ML estimates for real and hypothetical materials (not simulated directly):

crystal & symmetry & theory & remark & predicted minimum direct band gap [eV] \\
\hline
Ga$_4$O$_9$Nd$_2$ & C2/m, No. 12 & ML-r2SCAN & 4f levels left out & 3.94 \\
CaGe$_3$Se$_4$ & Pm, No. 6 & ML-r2SCAN & - & 0.71 \\
Ta$_3$Na$_3$TeO$_{12}$ & P1, No. 1 & ML-r2SCAN & - & 3.25 \\
Pt$_2$NiO$_5$ & Cc, No. 9 & ML-r²SCAN+U & - & 1.56 \\
LaBNO$_5$ & P3$_2$21, No. 154 & ML-HSE06 & - & 3.49 \\
Al$_2$Zn$_3$Si$_3$O$_{12}$ & Ia-3d, No. 230 & ML-r²SCAN+U & - & 4.82 \\
YSr$_3$As$_3$ & Pnma, No. 62 & ML-r²SCAN+rVV10 & - & 1.28 \\
Rb2ScGeCl11 & Fm-3m & ML-r²SCAN+rVV10 & - & 1.60 \\
FeCaYO$_4$ & Pnma, No. 62 & ML-r2SCAN & - & 1.72 \\
Sn$_4$AuGaNa$_2$ & P2$_1$, No. 4 & ML-HSE06 & - & 0.61 \\
Pd$_2$LuNdO$_7$ & Ima2, No. 46 & ML-r²SCAN+U & 4f levels left out & 1.03 \\
ordered Zr$_{0.75}$Ti$_{0.25}$S$_2$ & R-3m, No. 166 & ML-HSE06 & - & 1.39 \\
Tl$_3$PSeS$_2$ & Cm, No. 8 & ML-HSE06 & - & 1.48 \\
Ag$_2$S$_2$O$_5$ & Imm2, No. 44 & ML-HSE06 & - & 3.58 \\
In$_2$Cd$_3$Se$_6$ & R3, No. 146 & ML-r²SCAN+rVV10 & - & 1.15 \\
K$_2$CaSe$_2$O$_6$ & R-3m, No. 166 & ML-HSE06 & - & 6.05 \\
SnIn$_2$Mg$_3$Br$_{12}$ & P2$_1$/m, No. 11 & ML-HSE06+D3 & - & 3.24 \\
Pb$_6$Pt$_8$MnBa$_5$O$_{32}$ & Cmce, No. 64 & ML-HSE06 & - & 1.06 \\
BaGe$_2$NbP$_5$ & P2$_1$/c, No. 14 & ML-r2SCAN & - & 0.58 \\
AuPO$_4$ & I4$_1$/amd, No. 141 & ML-r2SCAN & - & 2.01 \\
MgLiKO$_2$ & C2/m, No. 12 & ML-r2SCAN & - & 4.11 \\
YBi3O4F4 & Pmm2 & ML-r²SCAN+rVV10 & - & 3.11 \\
Al$_{12}$Ag$_{13}$LaO$_{26}$ & P-1, No. 2 & ML-r2SCAN & - & 1.82 \\
CsSbF$_6$ & R-3, No. 148 & ML-r2SCAN & - & 6.42 \\
CaFr$_4$H$_6$ & Cmcm, No. 63 & ML-r2SCAN & - & 2.70 \\
PuK$_4$Te$_2$Se$_2$ & Pnma, No. 62 & ML-HSE06 & - & 1.09 \\
Al$_2$BaAs$_2$ & P2$_1$/c, No. 14 & ML-r²SCAN+rVV10 & - & 1.56 \\
Ac$_8$H$_{20}$Br$_2$CoO$_6$ & P-1, No. 2 & ML-r²SCAN+rVV10 & - & 1.55 \\
LiTi$_3$Bi$_2$P$_6$O$_{24}$ & P1, No. 1 & ML-r²SCAN+U & - & 0.68 \\
S$_{22}$H$_{40}$N$_4$ & P31c, No. 159 & ML-HSE06 & - & 4.44 \\
RuSr$_4$O$_6$ & R-3c, No. 167 & ML-r²SCANh & - & 1.56 \\
Mg2Ga2Se2S3 & P21/c & ML-rev-vdW-DF2 & - & 1.74 \\